Machine-learning estimates, not calculations

We ran ML-r²SCAN+rVV10 on a film of hexagonal LaZn5 (0001) on tetragonal CuAu (001) and found that its work of separation W_sep is 3.3 J m⁻².
When a film of fcc Cu (100) on D03 LaMg3 (110) is calculated with ML-r²SCAN+rVV10, the work of separation W_sep is 2.6 J m⁻².
We ran ML-r²SCAN+rVV10 on Pnma IrGe(001) on Pnma Pt2Ge3(001) and found that its work of separation W_sep is 3.5 J m⁻².
We ran ML-r²SCAN+rVV10 on Ir (111)/ZrN (001) (rock salt type) (remark: this method has passed no lab check, and failed one on pairs that react) and found that its work of separation W_sep is 3.8 J m⁻².
When P-3m1 BaMg2As2(0001) on Fm-3m LiBr(110) is calculated with ML-r²SCAN+rVV10, the work of separation W_sep is 0.4 J m⁻².
We ran ML-r²SCAN+rVV10 on a film of tetragonal MoSi2 (110) on tetragonal Sr3Ti2O7 (001) (remark: this method failed a lab check: work of separation) and found that its work of separation W_sep is 1.1 J m⁻².
When Ag (111)/PbWO4 (101) (scheelite type) is calculated with ML-r²SCAN+rVV10 (remark: this method failed a lab check: a work of adhesion's change between two substrates), the work of separation W_sep is 0.5 J m⁻².
We ran ML-r²SCAN+rVV10 on a film of B2 ErMg (111) on bcc Nb (111) and found that its work of separation W_sep is 3.1 J m⁻².